Neural-network predictions for known or invented materials (not calculations)

We ran ML-r2SCAN on Pd3B on zinc telluride (110) and found that its interface energy is 0.60 J/m².
When P63/mmc NbSe2(0001) on Fddd Ag2SO4(011), fit 2 is calculated with ML-r2SCAN+rVV10 with HSE06 band edges (remark: this method failed a lab check), the electron barrier is 2.31 eV.
We ran ML-r2SCAN on Mg2V4InGa9Sb (space group F-43m) and found that its plasma frequency is 2.25 eV.
When β-Al0.25In0.5Ga1.25O3/β-Al1.5Ga0.5O3 on β-Ga2O3(010) is calculated with an ML model of a dielectric-dependent hybrid + SOC (remark: this method failed a lab check), the hole barrier from the first layer into the second is 0.28 eV.